compound; functional; remark; formation energy [eV/atom]
non-crystalline 34.3Y₂O₃·54SiO₂·11.7Al₂O₃; ML-r2SCAN meta-GGA; a learned potential made the glass; -3.39
non-crystalline Ge₃₇Si₈As₁₂Te₂₉Se₁₄; ML-r2SCAN+D3; a learned potential made the glass; 0.02
non-crystalline Ge₈As₁₀Te₆₁S₂₁; ML-r2SCAN+D3; a learned potential made the glass; 0.03
amorphous Si95Mn5 oxynitride with 8% N; ML-r2SCAN meta-GGA; a learned potential made the glass; -2.72
non-crystalline 49.2Al₂O₃·48.5SiO₂·2.3Ta₂O₅; ML-r2SCAN meta-GGA; a learned potential made the glass; -3.04
non-crystalline 78SiO₂·22Sc₂O₃; ML-r2SCAN meta-GGA; a learned potential made the glass; -3.15
non-crystalline Si₀.₆₅Al₀.₂₉Y₀.₀₆O₀.₉₇N₀.₅₇; ML-r2SCAN meta-GGA; a learned potential made the glass; -2.25
non-crystalline 66.7SiO₂·33.3La₂O₃; ML-r2SCAN meta-GGA; a learned potential made the glass; -3.37
non-crystalline Si₀.₆₂Ti₀.₃₈O₁.₅₅₆N₀.₂₉₆; ML-r2SCAN meta-GGA; a learned potential made the glass; -2.60
non-crystalline La₀.₄₂Si₀.₃₈Ta₀.₂O₁.₃₀₅N₀.₃₉; ML-r2SCAN meta-GGA; a learned potential made the glass; -2.83
non-crystalline Al₁₂Ge₂₁As₂₉Se₃₈; ML-r2SCAN+D3; a learned potential made the glass; -0.25
non-crystalline Ga₂₁Si₁₁Te₆₈; ML-r2SCAN+D3; a learned potential made the glass; -0.11
non-crystalline As₇Sb₂₈Te₅₂Se₁₃; ML-r2SCAN+D3; a learned potential made the glass; -0.01
non-crystalline 84SiO₂·9TiO₂·7SrO; ML-r2SCAN meta-GGA; a learned potential made the glass; -2.97
non-crystalline Ge₁₇As₁₄Te₅₆Se₁₃; ML-r2SCAN+D3; a learned potential made the glass; 0.05
amorphous As23Sb16Se51Si10; ML-r2SCAN+D3; a learned potential made the glass; -0.16